These calculated values have been blurred a little, so none is exact.

Using approximate HSE06, we find that the binding energy of the complex (positive means attraction) for neutral pair from neutral constituents for the hydrogen-carbon pair ($\mathrm{H_{i}}$–$\mathrm{C_{As}}$) in aluminum arsenide is about 2.55 eV.
Modelling the vacancy-aluminum pair ($\mathrm{V_{Zn}}$–$\mathrm{Al_{Zn}}$) in zinc telluride with approximate HSE06, one finds that the binding energy of the complex (positive means attraction) for neutral pair from neutral constituents is 2.44 eV.
In approximate HSE06, the binding energy of the complex (positive means attraction) for neutral pair from neutral constituents associated with Hf on In's site next to interstitial H in InGaZnO4 (P2/m, an ordered alloy) is 0.16 eV.
In this work, the binding energy of the complex (positive means attraction) for neutral pair from neutral constituents for Si on Ge's site next to a vacancy of O in rutile GeO2 (P42/mnm) at the approximate HSE06 level is 0.01 eV.
Next is the hydrogen-chlorine pair ($\mathrm{H_{i}}$–$\mathrm{Cl_{Se}}$) in 2H-tungsten diselenide, where approximate HSE06 puts the binding energy of the complex (positive means attraction) for neutral pair from neutral constituents at 0.9 eV.
If approximate HSE06 is used for Mo on In's site next to interstitial O in bixbyite In2O3 (Ia-3), the resulting binding energy of the complex (positive means attraction) for neutral pair from neutral constituents is 2.71 eV.
Question: For the silicon-indium pair ($\mathrm{Si_{Ge}}$–$\mathrm{In_{Ge}}$) in germanium, what is the binding energy of the complex (positive means attraction) for neutral pair from neutral constituents in approximate HSE06? Answer: about -0.1 eV.
With the approximate HSE06 functional, the binding energy of the complex (positive means attraction) for neutral pair from neutral constituents for the beryllium-beryllium pair ($\mathrm{Be_{Ga}}$–$\mathrm{Be_{Ga}}$) in gallium nitride works out to 0.34 eV.
In this work, the binding energy of the complex (positive means attraction) for neutral pair from neutral constituents for the tin-nitrogen pair ($\mathrm{Sn_{Ga}}$–$\mathrm{N_{O}}$) in monoclinic gallium(III) oxide at the approximate HSE06 level is about 2.88 eV.
The predicted binding energy of the complex (positive means attraction) for neutral pair from neutral constituents for the indium-aluminum pair ($\mathrm{In_{Zn}}$–$\mathrm{Al_{Zn}}$) in zinc selenide, using approximate HSE06, is about -0.2 eV.
Method: approximate HSE06; property: binding energy of the complex (positive means attraction) for neutral pair from neutral constituents; structure: the tungsten-tin pair ($\mathrm{W_{In}}$–$\mathrm{Sn_{In}}$) in monoclinic IGZO (P2/m, alloy with ordered site occupancy); value: about -0.38 eV.
The approximate HSE06 prediction for the binding energy of the complex (positive means attraction) for neutral pair from neutral constituents of Al on Si's site next to Y on Hf's site in HfSiO4 (I41/amd) is 0.9 eV.
Note on the vacancy-chlorine pair ($\mathrm{V_{S}}$–$\mathrm{Cl_{S}}$) in cubic zinc sulphide (remark: the host may rearrange around Cl_S–v_S(0)): binding energy of the complex (positive means attraction) for neutral pair from neutral constituents with approximate HSE06 is 0.84 eV.
Checked the approximate HSE06 binding energy of the complex (positive means attraction) for neutral pair from neutral constituents for Ge on In's site next to Sn on In's site in bixbyite In2O3 (Ia-3) and got about -0.87 eV.
For the binding energy of the complex (positive means attraction) for neutral pair from neutral constituents for the gallium-carbon pair ($\mathrm{Ga_{Al}}$–$\mathrm{C_{Al}}$) in α-aluminum oxide (R$\bar{3}$c), the approximate HSE06 value is -0.22 eV.
Method: approximate HSE06; property: binding energy of the complex (positive means attraction) for neutral pair from neutral constituents; structure: the vacancy-sulfur pair ($\mathrm{V_{O}}$–$\mathrm{S_{O}}$) in monoclinic gallium(III) oxide; value: 0.35 eV.
